Estimates for ideal, clean interfaces

Within surrogate r²SCAN+rVV10, R-3m PtCoO2(01-12) on P42/mnm CoF2(100) (remark: this method failed a lab check: work of separation) is found to have a work of separation of 1 J/m².

NiAl(111) [Pm-3m] on top of CoSn2(110) [I4/mcm] was studied in surrogate r²SCAN+rVV10, where its work of separation equals 2.5 J/m².

Within surrogate r²SCAN+rVV10, ZrSi2(001) [Cmcm] on top of Y2Ti2O7(100) [Fd-3m] (remark: this method failed a lab check: work of separation) is found to have a work of separation of 1.2 J/m².

Within surrogate r²SCAN+rVV10, GdGaO3(001) [Pnma] on top of CaSnO3(001) [Pnma] is found to have a work of separation of 3.5 J/m².

K3AuO(100) [Pm-3m] on top of WO3(001) [P4/nmm] was studied in surrogate r²SCAN+rVV10, where its work of separation equals 0.7 J/m².

Cu15Si4(110) [I-43d] on top of OsSi(110) [P213] was studied in surrogate r²SCAN+rVV10 (remark: this method failed a lab check: work of separation), where its work of separation equals 3.4 J/m².

Within surrogate r²SCAN+rVV10, Nb3Ge(110) [Pm-3n] on top of Ti2AlC(0001) [P63/mmc] is found to have a work of separation of 4.1 J/m².

Within surrogate r²SCAN+rVV10, Fm-3m DyH2(111) on P4/mmm FePt(001) is found to have a work of separation of 2.8 J/m².

Within surrogate r²SCAN+rVV10, ZnSb2O6(100) [P42/mnm] on top of SiO2(01-11) [P3221] is found to have a work of separation of 1.8 J/m².

ZrTe3(001) [P21/m] on top of Li2S(110) [Fm-3m] was studied in surrogate r²SCAN+rVV10 (remark: this method failed a lab check: work of separation), where its work of separation equals 0.4 J/m².

Within surrogate r²SCAN+rVV10, NdGa2(10-11) [P6/mmm] on top of ZnO(11-20) [P63mc] (remark: this method failed a lab check: work of separation) is found to have a work of separation of 1.9 J/m².

Within surrogate r²SCAN+rVV10, Y2C(10-14) [R-3m] on top of ScBO3(10-14) [R-3c] (remark: this method failed a lab check: work of separation) is found to have a work of separation of 1.4 J/m².